Machine-learning estimates, not calculations

Within ML-predicted r2SCAN+rVV10, TaSi2 (0001) [P6_422]/ScSi (010) [Cmcm] is found to have an interfacial work of separation of 3.2 J/m².